Approximate values from a learned model for possibly hypothetical materials.

formula	symmetry	theory	remark	result
SrCa2LaIr intermetallic	P4/mmm	ML-r2SCAN	-	electronic DOS at the Fermi energy 0.688 per eV per atom
AlIn6GeIr8	Pmmm	ML-r2SCAN	probably metallic, and in good metals electrons carry most of the heat	κ_min 0.764 W/(m·K)
Pu2Zr3Zn2 intermetallic	R3m	ML-r2SCAN	probably metallic, and in good metals electrons carry most of the heat	κ_min 0.553 W/(m·K)
Ti5RuGa2	P-4m2	ML-r2SCAN	-	elastic stiffness constant C11 247 GPa